Note: every value here is a machine-learned estimate of the named method's result; none was calculated or measured. Some random noise has been added.

If ML-estimated r2SCAN+rVV10 is used for tetragonal zirconia-structured HfO2 (101) coated with TiAl (101), with 12.3 atoms/nm² of C at the boundary (remark: this method failed a lab check: a work of adhesion's change between two substrates), the resulting relaxed separation energy per unit area is 0.34 J/m^2.
At the ML-estimated DFT-HSE06 level, the Eb for neutral defects (positive if bound) for Re on Ge's site next to interstitial Cr in diamond-cubic Ge (Fd-3m) is 2.01 eV.
For the V3Pt/Si (111) interface with Li at an interstitial site (remark: an idealized interface), the ML-estimated DFT-r2SCAN segregation energy is -0.5 eV.
For P on Si's site next to vanadium on N's site in Si2N2O (Cmc21), we find the ML-estimated DFT-HSE06 binding energy (positive if they attract) (between neutral defects) to be about 1.4 eV.
The ML-estimated r2SCAN+rVV10 number for the relaxed separation work (lower of the values for leaving the impurity on the film or on the substrate) of Cd (0001)/zinc blende-structured SiC (110) with Al at a dose of 1.0e15 cm^-2 between film and substrate (remark: this method failed its lab check) is 1.4 J/m^2.
Here the pairing energy (neutral pair from neutral constituents, positive if bound) for the complex formed by a W dopant on a Sn site and the Mn interstitial (W(Sn)–Mn(i)) in cassiterite (SnO2) is given by ML-estimated DFT-HSE06 as about 2.0 eV.
The ML-estimated DFT-r2SCAN functional places the interface segregation energy (referenced to the dopant inside the semiconductor, negative if the best interface site attracts it) for a single Zn interstitial placed at the LaS (relaxed from COD 1539531)-on-Ge (001) interface (remark: an idealized interface) at -1.6 eV.
ML-estimated DFT-r2SCAN puts the solute segregation energy (energy with the dopant at its preferred interface site less that with it in the semiconductor) for a substitutional Sb atom at the Ge (001) face beneath a layer of YSi (remark: an idealized interface) at -1.0 eV.
